Rough figures, taken from calculations and perturbed at random.

Next is the Al_{La}-Sr_{La} complex in A-type lanthanum oxide, where approximate PBE0 puts the ε(-1/0) − Ev at about 1.22 eV.
Using approximate HSE06 hybrid DFT, we find that the ε(-1/0) − Ev for Ca on Y's site next to F on O's site in cubic Y2O3 (Ia-3) (remark: a level of Ca_Y–F_O(-1) may be missing) is about 5.54 eV.
The approximate HSE06 hybrid DFT number for the ε(-1/0) − Ev of the F_{O}-Ge_{Si} complex in alpha-quartz silica (P3₂21, #154) is about 4.20 eV.
In the approximate HSE06 hybrid DFT description of the P_{Te}-Hᵢ complex in cubic zinc telluride, the ε(-2/0) − Ev is about 2.08 eV.
For the K_{Sn}-v_{Sn} complex in alpha-tin monoxide (P4/nmm, #129) (remark: the host may rearrange around K_Sn–v_Sn(-1); at or just beyond a band edge in HSE06), we find the approximate r2SCAN meta-GGA ε(-3/-1) − Ev to be -0.49 eV.
The approximate r2SCAN meta-GGA result for the ε(+1/+2) − Ev of the P_{Si}-S_{O} complex in alpha-quartz silica (P3₂21, #154) is -1.26 eV.
Note on the C_{O}-Fᵢ complex in m-zirconia (remark: C_O–F_i(0) can rearrange into a lower defect; the host may rearrange around C_O–F_i(0); C_O–F_i(-1) can rearrange into a lower defect; the host may rearrange around C_O–F_i(-1); C_O–F_i can rearrange into a lower defect): ε(-1/0) − Ev with approximate PBE0 is 4.29 eV.
The approximate r2SCAN meta-GGA prediction for the ε(+5/+7) − Ev of the C_{O}-Zr_{In} complex in bixbyite indium oxide (remark: C_O–Zr_In(+7) may not be converged; the host may rearrange around C_O–Zr_In(+5); C_O–Zr_In(+5) may not be converged) is 0.5 eV.
Property: ε(-1/0) − Ev; system: the Be_{C}-Hᵢ complex in diamond (carbon); approximate r2SCAN meta-GGA value: about 0.53 eV.
Approximate r2SCAN meta-GGA predicts the ε(-2/-1) − Ev for the Si_{Al}-v_{Al} complex in 2H-aluminum nitride to be about 1.93 eV.
